Calculated results with some random noise added

| crystal | symmetry | case | theory | remark | result |
|---|---|---|---|---|---|
| cubic GaAs | - | In_Ga substitution beside gallium in place of one arsenic atom | approximate HSE06 | - | -1/-2 level relative to the VBM 0.55 eV |
| monoclinic HfO2 | P21/c | substitutional W on the Hf sublattice paired with a missing O atom | approximate HSE06 | - | -1/-2 ionization level above the VBM 5.16 eV |
| 4H-CSi | - | complex of vanadium substituting for Si and Cl substituting for C | approximate HSE | - | binding energy (positive if bound) for Cl_C^{•••} + vanadium_Si^{×} -> (Cl_C-vanadium_Si)^{•••} 1.22 eV |
| hafnon, HfSiO4 | - | diffusing As interstitials, q = -1 | approximate r2SCAN | - | migration enthalpy (along [0 0 1]) 0.52 eV |
| CuAu-I ordered InGaAs2 | P-4m2 | complex of the S_As substitutional defect and the V_Ga defect at nearest-neighbour separation, an ordered alloy | approximate HSE06 | v_Ga can rearrange into a lower defect | binding energy associated with S_As(+1) + v_Ga(-2) → S_As–v_Ga(-1) 1.02 eV |
| HfZrO4 | Pc | Al_Hf-Mg_Hf complex, an ordered alloy | approximate HSE06 | the host may rearrange around Al_Hf–Mg_Hf(0); the host may rearrange around Mg_Hf(0) | pair binding energy (Al_Hf(0) + Mg_Hf(0) → Al_Hf–Mg_Hf(0)) 1.21 eV |
| bulk 2H-WSe2 | - | Cl substituting for Se and Cl on the Se sublattice side by side | approximate HSE06 | Cl_Se–Cl_Se(+2) has its parts in two layers | binding energy (Fermi level at mid-gap) -0.2 eV |
| GaN | P63mc | migration of interstitial Pt, wurtzite, charge 0 | approximate HSE06 | - | migration barrier (within the (0 0 1) plane) 0.88 eV |
| ZrO2 | P21/c | diffusing Au interstitials carrying total charge -1, monoclinic | approximate r2SCAN | The r2SCAN search in 96 sites also met a path whose top is at only about 1.3 eV | kinetic barrier to long-range diffusion (within the (1 0 0) plane) 2.32 eV |
| zinc-blende BAs | - | V_As vacancy | approximate HSE06 | v_As(0) can rearrange into a lower defect; v_As(-1) can rearrange into a lower defect | energy of the 0/-1 transition below the conduction band bottom 0.31 eV |
| α-quartz SiO2 | P3221 | C at a site normally held by O with substitutional B on the Si site as its nearest neighbour | approximate HSE06 | B_Si–C_O(+3) may not be converged; the host may rearrange around B_Si–C_O(+3) | transition level for +3/+1 relative to the VBM 1.19 eV |
| TiSi2 | Fddd | vacancy-assisted P on Si sites (with V_Si), C54 | approximate r2SCAN | - | migration barrier (along [1 0 0]) 0.88 eV |
| InP | - | C interstitial carrying total charge 0, zinc-blende, unpaired electrons: 2 | approximate HSE06 | If the spin changes on the way, to 0 unpaired electrons, the barrier in r2SCAN could be as low as 1.05 eV; If the spin changes on the way, to 0 unpaired electrons, the barrier in HSE06 could be as low as 1.12 eV | migration barrier (in all three dimensions) 1.57 eV |
| anatase (TiO2) | - | Al on Ti's site next to interstitial H | approximate HSE06 | - | binding energy (positive if they attract) (between neutral defects) 3.03 eV |
| bixbyite In2O3 | - | silicon at an indium site paired with titanium substituting for indium | approximate HSE06 | - | binding energy when E_F lies at the conduction band's bottom -0.22 eV |
| MoS2 | P63/mmc | migration of interstitial H, bulk 2H, charge +1 | approximate r2SCAN | - | migration barrier (within the (0 0 1) plane) 0.17 eV |
| zinc-blende AlAs | - | -2 state of S_As bound to a nearest-neighbour As vacancy | approximate r2SCAN | - | migration enthalpy (in all three dimensions) 2.3 eV |
| β-Ga2O3 | - | Mg at a site normally held by Ga and substitutional C on the O site side by side | approximate HSE06 | C_O–Mg_Ga(+5) has rearranged away from the named sites; C_O–Mg_Ga(+5) may not be converged; the host may rearrange around C_O–Mg_Ga(+3); the host may rearrange around C_O–Mg_Ga(+5) | +5/+3 level relative to the VBM 2.4 eV |
| diamond-cubic Ge | Fd-3m | vacancy of Ge next to interstitial O | approximate HSE06 | - | stabilization energy of the pair in v_Ge(-2) + O_i(0) → v_Ge–O_i(-2) 1.19 eV |
| h-BN | P63/mmc | single B vacancy with an empty N lattice site as its nearest neighbour | approximate HSE06 | the host may rearrange around v_B–v_N(+1); v_B can rearrange into a lower defect | binding energy (positive if they attract) (v_B(0) + v_N(+1) → v_B–v_N(+1)) 3.25 eV |
| La2O3 | P-3m1 | Zn migration by the interstitial mechanism, hexagonal, charge 0 | approximate r2SCAN | - | migration barrier (within the (0 0 1) plane) 1 eV |
| TaN | P-6m2 | substitutional Ag on the Ta sublattice diffusing with a Ta vacancy, WC-type | approximate r2SCAN | - | activation energy for migration (within the (0 0 1) plane) 3.02 eV |
| zinc-blende GaP | - | O atom occupying a P site paired with O replacing a P atom | approximate HSE06 | the host may rearrange around O_P–O_P(0) | binding energy (positive if they attract) (O_P(0) + O_P(0) → O_P–O_P(0)) 1.19 eV |
| β-Si3N4 | - | missing N atom | approximate HSE06 | - | thermodynamic 0/-1 level above the valence band 2.89 eV |
| sphalerite ZnSe | - | vacant Zn site paired with the N-on-Se substitution at nearest-neighbour distance | approximate HSE06 | the host may rearrange around N_Se–v_Zn(+1); N_Se–v_Zn can rearrange into a lower defect; the host may rearrange around v_Zn(+1) | energy released by the reaction N_Se(-1) + v_Zn(+1) + h⁺ → N_Se–v_Zn(+1) 1.33 eV |
| C | Fd-3m | Al_C-Mg_C pair | approximate HSE06 | - | 0/-1 level, VBM-referenced 1.46 eV |
| diamond cubic Si | Fd-3m | interstitial Na paired with a single Pt atom replacing Si at nearest-neighbour distance | approximate HSE06 | - | energy gain upon Pt_Si(0) + Na_i(+1) → Pt_Si–Na_i(+1) 0.1 eV |
| α-Al2O3 | - | O monovacancy immediately neighbouring a vacancy left by a missing O atom | approximate HSE06 | - | binding energy (positive if they attract) (v_O(+1) + v_O(+1) → v_O–v_O(+2)) 0.32 eV |
| zinc-blende GaSb | - | In interstitial in charge state +1 | approximate r2SCAN | - | migration energy (in all three dimensions) 0.59 eV |
| wurtzite AlN | P63mc | B_Al-B_Al pair | approximate HSE06 | - | location of ε(+1/0) above the valence band edge 1.6 eV |
| WS2 | - | -1 state of F interstitial, bulk 2H | approximate r2SCAN | r2SCAN's barrier changed by -0.12 eV from the smaller supercell to the larger, so it may not be converged in the cell's size | hopping barrier for long-range diffusion (within the (0 0 1) plane) 1.67 eV |
| zinc-blende ZnS | - | Al at a site normally held by Zn with a vacancy left by a missing Zn atom as its nearest neighbour | approximate HSE06 | - | binding energy (positive if they attract) (Fermi level at mid-gap) 0.9 eV |